Estimated by a model fitted to DFT

According to surrogate HSE06, the (Feᵢ + Sc(Hf)) complex in HfO₂ (Pca2₁, no. 29) has a complex binding energy ((Sc(Hf)–Feᵢ)× formed from Sc(Hf)′ + Feᵢ•, isolated defects minus complex) of 0.42 eV.
According to surrogate HSE06, the (Gaᵢ + Fᵢ) complex in wurtzite GaN (P6₃mc, no. 186) has a complex binding energy ((Fᵢ–Gaᵢ)× formed from Fᵢ′ + Gaᵢ•, isolated defects minus complex) of 1.11 eV.
At the ML-predicted HSE06 level, the (Mo(Ga) + Hf(Ga)) complex in monoclinic Ga₂O₃ shows a complex binding energy ((Hf(Ga)–Mo(Ga))• formed from Hf(Ga)• + Mo(Ga)×, isolated defects minus complex) of 0.07 eV.
At the estimated HSE06 level, Ag on Ti's site next to S on O's site in rutile TiO2 (P42/mnm) shows a complex binding energy (neutral pair from neutral constituents, isolated defects minus complex) of 2.33 eV.
At the estimated HSE06 level, Ga on O's site next to Ge on Si's site in alpha-quartz SiO2 (P3221) shows a complex binding energy ((Ga(O)–Ge(Si))′ formed from Ga(O)′ + Ge(Si)×, isolated defects minus complex) of 0.93 eV.
At the surrogate HSE06 level, the (Feᵢ + Cuᵢ) complex in ordered Hf₀.₅Zr₀.₅O₂ (Pc, no. 7) (alloy in an ordered configuration) shows a complex binding energy ((Cuᵢ–Feᵢ)•••• formed from Cuᵢ•• + Feᵢ••, isolated defects minus complex) of -0.38 eV.
At the ML-HSE06 level, the (Ta(Ga) + F(Sb)) complex in zinc blende GaSb (F4̄3m, no. 216) shows a complex binding energy ((F(Sb)–Ta(Ga))× formed from F(Sb)× + Ta(Ga)×, isolated defects minus complex) of 0.62 eV.
According to ML-estimated HSE06, the (Sn(B) + F(N)) complex in BN (F4̄3m, no. 216) has a complex binding energy ((F(N)–Sn(B))′′ formed from F(N)′ + Sn(B)′, isolated defects minus complex) of 4.42 eV.
According to estimated HSE06, Sn on Al's site next to interstitial K in wurtzite AlN (P63mc) has a complex binding energy ((Sn(Al)–Kᵢ)′′ formed from Sn(Al)′ + Kᵢ′, isolated defects minus complex) of 1.15 eV.
According to ML-estimated HSE06, interstitial H next to interstitial Li in zinc-blende GaAs (F-43m) has a complex binding energy (neutral pair from neutral constituents, isolated defects minus complex) of 1.69 eV.
According to ML-predicted HSE06, the (Oᵢ + Be(Al)) complex in sapphire (Al₂O₃) has a complex binding energy ((Be(Al)–Oᵢ)•• formed from Be(Al)• + Oᵢ•, isolated defects minus complex) of 1.21 eV.
According to ML-estimated HSE06, the (S(C) + Au(C)) complex in cubic diamond (C) has a complex binding energy ((Au(C)–S(C))′ formed from Au(C)′′ + S(C)•, isolated defects minus complex) of 5.47 eV.
At the estimated HSE06 level, the (Mg(C) + Ge(Si)) complex in 3C-SiC (F4̄3m, no. 216) shows a complex binding energy ((Ge(Si)–Mg(C))••• formed from Ge(Si)× + Mg(C)•••, isolated defects minus complex) of 0.31 eV.
At the ML-predicted HSE06 level, the (Oᵢ + Crᵢ) complex in diamond cubic Si shows a complex binding energy (Fermi energy at mid-gap, isolated defects minus complex) of 0.53 eV.
According to ML-predicted HSE06, the (Zr(Si) + In(Si)) complex in sinoite (Si₂N₂O) has a complex binding energy ((In(Si)–Zr(Si))′ formed from In(Si)′ + Zr(Si)×, isolated defects minus complex) of -0.02 eV.
At the estimated HSE06 level, the (O(P) + Be(Ga)) complex in zinc blende GaP (F4̄3m, no. 216) shows a complex binding energy (Fermi energy at the valence band edge, isolated defects minus complex) of 0.91 eV.
According to ML-predicted HSE06, the (Kᵢ + K(Zr)) complex in monoclinic ZrO₂ has a complex binding energy (neutral pair from neutral constituents, isolated defects minus complex) of 4.83 eV.
At the surrogate HSE06 level, the (Mnᵢ + Sn(In)) complex in ZB InP shows a complex binding energy ((Sn(In)–Mnᵢ)••• formed from Sn(In)• + Mnᵢ••, isolated defects minus complex) of -0.73 eV.
At the ML-estimated HSE06 level, the (Kᵢ + B(In)) complex in bixbyite In₂O₃ shows a complex binding energy (neutral pair from neutral constituents, isolated defects minus complex) of 0.54 eV.
According to surrogate HSE06, P on Te's site next to Zr on Zn's site in ZnTe (F-43m) has a complex binding energy (neutral pair from neutral constituents, isolated defects minus complex) of 1.81 eV.
At the ML-predicted HSE06 level, the (Y(Zn) + In(Zn)) complex in wurtzite ZnO shows a complex binding energy ((In(Zn)–Y(Zn))•• formed from In(Zn)• + Y(Zn)•, isolated defects minus complex) of -0.46 eV.
At the ML-HSE06 level, Hf on Zr's site next to Sr on Si's site in ZrSiO4 (I41/amd) shows a complex binding energy ((Hf(Zr)–Sr(Si))•• formed from Hf(Zr)× + Sr(Si)••, isolated defects minus complex) of 0.27 eV.
According to surrogate HSE06, the (Y(Cd) + As(Cd)) complex in sphalerite-type CdTe has a complex binding energy (Fermi energy at mid-gap, isolated defects minus complex) of -0.06 eV.
According to ML-predicted HSE06, the (Crᵢ + V(O)) complex in C-type Sc₂O₃ has a complex binding energy (Fermi energy at the conduction band edge, isolated defects minus complex) of 1.33 eV.